triclinic CuC3N3H4Cl (P-1) was studied in ML-r2SCAN and r2SCAN+rVV10, where its birefringence Δn equals 0.298. Within ML-r2SCAN and HSE06, triclinic Cu3(AsO4)2 (P-1) is found to have a birefringence Δn of 0.181. Within ML-HSE, monoclinic francium magnesium fluoride (Fr2Mg3F8) (C2/m) is found to have a birefringence Δn of 0.008. Within ML-r2SCAN and r2SCAN+rVV10, GaGeSe (R-3m) is found to have a birefringence Δn of 0.306. Within ML-HSE, BiMg2AlO6 (R3) is found to have a birefringence Δn of 0.025. orthorhombic Al2Ag2GeTe2Se4 (P222) was studied in ML-r2SCAN, of the electrons alone, at long wavelengths, where its birefringence Δn equals 0.062. Within ML-HSE, orthorhombic K2MgSiS4 (Fddd) is found to have a birefringence Δn of 0.107. monoclinic LaNa(CO3)2 (C2/c) was studied in ML-HSE, where its birefringence Δn equals 0.151. Within ML-r2SCAN0, of the electrons alone, at long wavelengths, cubic magnesium nickel oxide (Mg7NiO8) (Fm-3m) is found to have a birefringence Δn of 0.001. MgMnF6 (R-3) was studied in ML-r2SCAN+U and HSE06, where its birefringence Δn equals 0.012. Within ML-HSE, orthorhombic rubidium silver tantalum selenide (RbAg2TaSe4) (Ama2) is found to have a birefringence Δn of 0.103. Within ML-HSE, rhombohedral zinc nickel oxide (ZnNi4O8) (R-3m) is found to have a birefringence Δn of 1.004. tetragonal La2HfN2Se2 (I4/mmm) was studied in ML-HSE, where its birefringence Δn equals 0.053. Within ML-r2SCAN and HSE06, monoclinic holmium niobium oxide (Ho3NbO7) (P21/c) is found to have a birefringence Δn of 0.050. triclinic TiP3N6 (P1) was studied in ML-r2SCAN and r2SCAN+rVV10, where its birefringence Δn equals 0.193. Within ML-HSE, monoclinic K2AlTlGa2S6 (P21) is found to have a birefringence Δn of 0.119. Within ML-r2SCAN+U and HSE06, monoclinic plutonium manganese chromium oxide (Pu2MnCrO6) (P21/c) is found to have a birefringence Δn of 0.064. Within ML-HSE, orthorhombic rubidium nickel fluoride (RbNiF3) (Cmcm) is found to have a birefringence Δn of 0.018. Within ML-HSE, pyrochlore La2Sn2O7 is found to have a birefringence Δn of 0.000. Within ML-HSE, orthorhombic Mg4Te3Se (Pmn21) is found to have a birefringence Δn of 0.017. Within ML-HSE, triclinic C16H22N8NiO10 (P-1) is found to have a birefringence Δn of 0.338. Within ML-HSE, orthorhombic barium neodymium oxide (BaNd2O4) (Pnma) is found to have a birefringence Δn of 0.035. Within ML-r2SCAN+U and PBEsol+U, orthorhombic Cu7Si3Pd3O15 (Fmmm) is found to have a birefringence Δn of 0.279. rhombohedral calcium indium tin oxide (CaIn2SnO6) (R3) was studied in ML-HSE, where its birefringence Δn equals 0.047. hexagonal RbBa(CO3)F (P-6m2) was studied in ML-HSE, where its birefringence Δn equals 0.099. Ho(OH)2Cl (P21/m) was studied in ML-HSE, where its birefringence Δn equals 0.058. Within ML-HSE, monoclinic Sr2Mn2SiWO11 (C2/c) is found to have a birefringence Δn of 0.322. Zr(SO3)2 (P21/c) was studied in ML-r²SCAN, where its birefringence Δn equals 0.142. Within ML-HSE, trigonal Rb2U(PO4)2 (P-3) is found to have a birefringence Δn of 0.021. Within ML-r²SCAN, monoclinic Al5Ga2B3S6O9 (C2/c) is found to have a birefringence Δn of 0.101. monoclinic FeCo2(PO4)2 (P21/c) was studied in ML-HSE, where its birefringence Δn equals 0.032. Within ML-HSE, YCrSeS6 (P-31c) is found to have a birefringence Δn of 0.482.